ML estimates for possibly hypothetical materials (not calculations)

crystal; symmetry; method; average electron effective mass [m_e]
Na3LuSc2Ti6O18; #14; ML-r2SCAN meta-GGA; 4.3
BeAlBON2; R3m; ML-r2SCAN+rVV10, without spin-orbit coupling, over all directions; 0.54